Calculated results with some random noise added

With approximate HSE06, we obtain for P incorporated on the Ge sublattice neighboring an interstitial H atom (P$_{\mathrm{Ge}}$–H$_{\mathrm{i}}$) in hexagonal germanium oxide (remark: the host may rearrange around P_Ge–H_i(0); the host may rearrange around H_i(-1)) an E$_{bind}$ (energy released on pairing) for (P$_{\mathrm{Ge}}$-H$_{\mathrm{i}}$)[0] from P$_{\mathrm{Ge}}$[+] + H$_{\mathrm{i}}$[-] of 0.94 eV.
With approximate HSE06, we obtain for Si incorporated on the Al sublattice neighboring Zn incorporated on the Al sublattice (Si$_{\mathrm{Al}}$–Zn$_{\mathrm{Al}}$) in alpha-aluminium oxide a donor level (+/0) above E$_{v}$ of 0.95 eV.
With approximate HSE06, we obtain for a substitutional B impurity neighboring an interstitial H atom (B$_{\mathrm{C}}$–H$_{\mathrm{i}}$) in cubic carbon (C) in No. 227 a double acceptor level (-/2-) above E$_{v}$ of 4.92 eV.
With approximate HSE06, we obtain for Be incorporated on the Ga sublattice neighboring a missing O atom (Be$_{\mathrm{Ga}}$–V$_{\mathrm{O}}$) in monoclinic gallia a transition level (+/-) above E$_{v}$ of 3.22 eV.
Calculations on In incorporated on the Hf sublattice neighboring Mg incorporated on the Hf sublattice (In$_{\mathrm{Hf}}$–Mg$_{\mathrm{Hf}}$) in monoclinic hafnium dioxide with approximate HSE06 (remark: the host may rearrange around In_Hf–Mg_Hf(+2); the host may rearrange around In_Hf(+1); the host may rearrange around Mg_Hf(+1)) yield an E$_{bind}$ (energy released on pairing) for (In$_{\mathrm{Hf}}$-Mg$_{\mathrm{Hf}}$)[2+] from In$_{\mathrm{Hf}}$[+] + Mg$_{\mathrm{Hf}}$[+] of 0.42 eV.
Calculations on O on N's site next to interstitial F in wurtzite GaN in P63mc with approximate HSE06 (remark: F_i can rearrange into a lower defect) yield an E$_{bind}$ (energy released on pairing) for neutral defects of 3.96 eV.
Calculations on La incorporated on the Zr sublattice neighboring N incorporated on the O sublattice (La$_{\mathrm{Zr}}$–N$_{\mathrm{O}}$) in tetragonal zirconium orthosilicate (ZrSiO$_{4}$) in No. 141 with approximate HSE06 (remark: La_Zr–N_O(+5) may not be converged; La_Zr–N_O(+4) may not be converged; the host may rearrange around La_Zr–N_O(+4); the host may rearrange around La_Zr–N_O(+5)) yield a transition level (5+/4+) below E$_{c}$ of 7.07 eV.
Calculations on Sn on Zn's site next to Sn on Zn's site in wurtzite ZnO in P63mc with approximate HSE06 (remark: at or just beyond a band edge in HSE06) yield a transition level (2+/0) above E$_{v}$ of 2.92 eV.
With approximate HSE06, we obtain for Ga incorporated on the Hf sublattice neighboring W incorporated on the Hf sublattice (Ga$_{\mathrm{Hf}}$–W$_{\mathrm{Hf}}$) in monoclinic ordered Hf$_{0.5}$Zr$_{0.5}$O$_{2}$ in No. 7 (alloy in an ordered configuration) (remark: a level of Ga_Hf–W_Hf may be missing) an E$_{bind}$ (energy released on pairing) for neutral defects of 3.01 eV.
Calculations on B incorporated on the C sublattice neighboring a missing Si atom (B$_{\mathrm{C}}$–V$_{\mathrm{Si}}$) in β-silicon carbide with approximate HSE06 (remark: B_C–v_Si(0) can rearrange into a lower defect; v_Si can rearrange into a lower defect) yield an E$_{bind}$ (energy released on pairing) for neutral defects of 2.03 eV.
Calculations on C incorporated on the N sublattice neighboring Zn incorporated on the Al sublattice (C$_{\mathrm{N}}$–Zn$_{\mathrm{Al}}$) in wurtzite aluminum nitride with approximate HSE06 yield an E$_{bind}$ (energy released on pairing) for Fermi energy at mid-gap of -0.76 eV.
Calculations on Mo incorporated on the W sublattice neighboring a missing W atom (Mo$_{\mathrm{W}}$–V$_{\mathrm{W}}$) in 2H-tungsten diselenide with approximate HSE06 yield an E$_{bind}$ (energy released on pairing) for Fermi energy at the conduction band edge of -0.31 eV.